## Ta<sub>4</sub>Ti<sub>3</sub>Si<sub>4</sub>Pt<sub>3</sub> [P-31m], (11-24) slab
ML-r2SCAN results
mean in-plane tensile surface stress: 2.7 N/m

## MgZnS2 [Cm], (010) surface
ML-r2SCAN results
mean in-plane tensile surface stress: 0.1 N/m

## Li<sub>3</sub>Ra<sub>2</sub>TaAs<sub>4</sub> [C2/c], (100) slab
ML-r2SCAN results
mean in-plane tensile surface stress: 0.2 N/m

## Mn<sub>2</sub>ZrO<sub>6</sub> [P-31m], (2-1-14) slab
ML-r²SCAN+U results
mean in-plane tensile surface stress: 1.1 N/m